Approximate values: calculated results with some random noise added.

The value we adopt for the approximate dielectric-dependent hybrid + spin-orbit coupling CBM of the second layer relative to the first layer of a β-Ga1.5Al0.5O3/β-Al0.25In0.25Ga1.5O3 heterostructure, (001) orientation, at the in-plane lattice constant of β-Ga2O3 is -0.5 eV.
Going by approximate dielectric-dependent hybrid + spin-orbit coupling, the CBM of the second layer relative to the first layer for β-Ga2O3/β-In0.25Ga1.75O3 on β-In0.25Ga1.75O3(010) should be -0.52 eV.
We report the approximate dielectric-dependent hybrid + spin-orbit coupling CBM of the second layer relative to the first layer for a β-In0.5Al1.5O3/β-Ga1.75In0.25O3 heterostructure, (010) orientation, at the in-plane lattice constant of β-Al0.25In0.25Ga1.5O3 as -1.18 eV.
We report the approximate HSE06 + spin-orbit coupling CBM of the second layer relative to the first layer for an In0.875Al0.125As0.6875P0.3125/InP heterostructure, (001) orientation, at the in-plane lattice constant of InP as 0.2 eV.
Property: CBM of the second layer relative to the first layer; system: an In0.6875Al0.3125As0.875P0.125/InP heterostructure, (001) orientation, at the in-plane lattice constant of InP; approximate HSE06 + spin-orbit coupling value: -0.1 eV.
Method: approximate HSE06 + spin-orbit coupling; property: CBM of the second layer relative to the first layer; structure: a Zn0.5Cd0.5S0.75Se0.25/Hg0.6875Zn0.1875Mg0.125S heterostructure, (001) orientation, at the in-plane lattice constant of GaAs; value: about -0.99 eV.
The entry for a GaSb0.625As0.375/Al0.1875Ga0.8125As0.8125Sb0.1875 heterostructure, (001) orientation, at the in-plane lattice constant of InP records the approximate HSE06 + spin-orbit coupling CBM of the second layer relative to the first layer as about 0.0 eV.
The approximate dielectric-dependent hybrid + spin-orbit coupling result for the CBM of the second layer relative to the first layer of a BaTi0.5Zr0.5O3/PbSnO3 heterostructure, (001) orientation, at the in-plane lattice constant of PbSnO3 (remark: this method failed a lab check: barrier for electrons) is -0.49 eV.
The approximate HSE06 + spin-orbit coupling CBM of the second layer relative to the first layer for an In0.25Al0.1875Ga0.5625P/Ga0.3125Al0.6875As heterostructure, (001) orientation, at the in-plane lattice constant of GaAs is 0.06 eV.
Modelling an In0.25Ga0.75As0.375P0.625/AlAs heterostructure, (001) orientation, at the in-plane lattice constant of GaAs with approximate HSE06 + spin-orbit coupling, one finds that the CBM of the second layer relative to the first layer is about -0.09 eV.
At the approximate HSE06 + spin-orbit coupling level, the CBM of the second layer relative to the first layer for an InP/In0.9375Ga0.0625As0.25P0.75 heterostructure, (110) orientation, at the in-plane lattice constant of InP is -0.02 eV.
We report the approximate HSE06 + spin-orbit coupling CBM of the second layer relative to the first layer for an AlAs/Al0.375Ga0.625As0.9375P0.0625 heterostructure, (001) orientation, at the in-plane lattice constant of GaAs as 0.4 eV.
For a system consisting of a Mg0.4375Zn0.5625Se/Zn0.375Hg0.625Se heterostructure, (001) orientation, at the in-plane lattice constant of InP, the approximate HSE06 + spin-orbit coupling CBM of the second layer relative to the first layer is -1.3 eV.
If approximate HSE06 + spin-orbit coupling is used for Zn0.9375Mg0.0625S0.0625Se0.9375/Zn0.5625Cd0.4375S0.875Te0.125 on GaAs(110), the resulting CBM of the second layer relative to the first layer is about -0.2 eV.
For the CBM of the second layer relative to the first layer of a Ga0.8125Al0.1875As/AlAs heterostructure, (110) orientation, at the in-plane lattice constant of GaAs, approximate HSE06 + spin-orbit coupling yields 0.08 eV.
For the CBM of the second layer relative to the first layer for a Ga0.5625Al0.4375N/Ga0.8125Al0.1875N heterostructure, (0001) orientation, at the in-plane lattice constant of GaN, the approximate HSE06 + spin-orbit coupling value is -0.48 eV.
For a system consisting of a Ge0.75Si0.25/Sn0.09375Si0.90625 heterostructure, (001) orientation, at the in-plane lattice constant of Si0.25Ge0.75, the approximate HSE06 + spin-orbit coupling CBM of the second layer relative to the first layer is about -0.56 eV.
The CBM of the second layer relative to the first layer that approximate dielectric-dependent hybrid + spin-orbit coupling assigns to a β-Ga1.75Al0.25O3/β-AlGaO3 heterostructure, (−201) orientation, at the in-plane lattice constant of β-Al0.25Ga1.75O3 is 0.8 eV.
